Machine-learning estimates, not calculations

β-Ga2O3, complex of Al on the Ga sublattice and the Si_O substitutional defect at nearest-neighbour separation | estimated HSE06 | energy gain upon Al_Ga(0) + Si_O(+4) → Al_Ga–Si_O(+4) 0.1 eV
Si (Fd-3m), substitutional C on the Si sublattice diffusing with a Si vacancy with charge -2, diamond-cubic | ML-predicted HSE06 | rate-limiting migration barrier 2.64 eV
m-ZrO2, N at an O site next to Si replacing an O atom | surrogate HSE06 | binding energy for E_F pinned at mid-gap 2.61 eV
3C-SiC, interstitial O carrying total charge -2 | ML-estimated HSE06 | activation energy for migration 3.01 eV
monoclinic HfO2, H_i defect in the first coordination shell of a single Ti atom replacing Hf | ML-estimated HSE06 (remark: shallow levels aren't counted) | distance of the 0/-2 level below the conduction band 1.3 eV
InGaZnO4 (P2/m), S on O's site next to Ta on Ga's site, an ordered alloy | ML-HSE06 (remark: shallow levels aren't counted) | energy of the +6/+4 transition above the valence band top 0.13 eV
α-Al2O3, nearest-neighbor pair of an O_i interstitial and substitutional iron on the aluminum sublattice | ML-HSE06 | energy released by the reaction Fe_Al(-1) + O_i(0) → Fe_Al–O_i(-1) 0.83 eV
zinc-blende GaAs, W occupying one Ga site and As substituting for Ga side by side | ML-estimated HSE06 (remark: shallow levels aren't counted) | position of the +3/+2 level above the VBM 0.17 eV
bixbyite In2O3, complex of the Y-on-In substitution and Be at an interstitial site at nearest-neighbour separation | surrogate HSE06 | pair binding energy for a Fermi level at the conduction band's bottom 0.12 eV
hexagonal BN, Be at a site normally held by B next to one F atom in place of a host N atom | estimated HSE06 | energy released by the reaction Be_B(-1) + F_N(+2) → Be_B–F_N(+1) 3.73 eV
diamond, extra Fe atom between lattice sites next to a single Li interstitial | estimated HSE06 (remark: shallow levels aren't counted) | ε(0/-1) measured down from the conduction band edge 0.55 eV
wurtzite AlN (P63mc), boron substituting for aluminum paired with a Sn_Al substitution | ML-estimated HSE06 | binding energy for B_Al(0) + Sn_Al(+1) → B_Al–Sn_Al(+1) 0.21 eV
quartz-type GeO2, F occupying one O site immediately neighbouring B at a site normally held by Ge | estimated HSE06 | complex binding energy with E_F at the host's own trapped hole's level 0.51 eV